Values estimated by a neural network for materials that may not exist (not first-principles results):

Crystal & Symmetry & Case & Method & Remark & Result \\
\hline
Mg2SnSiP4 & I-4 & Sn_Mg defect & ML-r2SCAN with HSE06 band edges & further charges may be stable & transition level above valence band (+1/0) 1.69 eV \\
SrAl2Sb2O7 & R32 & F on O's site & ML-HSE06 & further charges may be stable & transition level above valence band (0/-1) 3.61 eV \\
fcc copper(111)/trigonal boron oxide (01-11) & - & - & ML-r2SCAN+rVV10 with HSE06 band edges & this method failed a lab check & electron barrier 3.09 eV \\
amorphous Ga58Sb42 oxide & - & - & ML-r2SCAN with HSE06's shift & a learned potential made the glass; this method failed a lab check & predicted Tauc gap 3.03 eV \\
glassy As33S67 & - & - & an ML model of a learned potential & - & density 2.79 g/cm³ \\
tetragonal tantalum arsenide (103)/cubic sodium selenide (110), lattice match 3 & - & - & ML-r2SCAN+rVV10 with HSE06 band edges & this method failed a lab check & electron barrier 0.83 eV \\
Zn2OSe & Pna2_1 & - & ML-r2SCAN+rVV10 & - & mean electron mass 0.157 m_e \\
junction between In0.6875Ga0.3125As and indium arsenide on InP0.5625Sb0.4375(110) & - & - & ML-HSE06+SOC & this method failed a lab check & electron barrier from the first layer into the second 0.10 eV \\
CaFe3Ni13Sn2Rh3 & P6mm & - & ML-r2SCAN & - & bulk modulus 174 GPa \\
SrCa5Sn4O12 & P213 & (201) surface, from the bulk band edges & ML-HSE06 & - & ionization energy 4.85 eV \\
La5ThW2O13Br5 (100) & P-1 & - & ML-r2SCAN+rVV10 & - & ionization energy 6.94 eV \\
cubic thallium hexachloroplatinate (110)/cubic ruthenium monosilicide (110) & - & - & ML-r2SCAN+rVV10 with HSE06 band edges & - & valence offset (film less substrate) -1.70 eV \\
Zr2NbSi2 & P4/mbm & (210) surface & ML-r2SCAN & - & surface energy 2.37 J/m2 \\
LaB3Ge2 & P6_3/mmc & - & ML-r2SCAN & - & predicted band gap 0.00 eV \\
glassy 87SiO2–7.3Al2O3–5.6B2O3 (mol%) & - & - & ML-r2SCAN with HSE06's shift & a learned potential made the glass; this method failed a lab check & predicted Tauc gap 7.43 eV \\
Ce4O4Se3 & C2/m & (310) surface & ML-r2SCAN & - & surface energy 0.62 J/m2 \\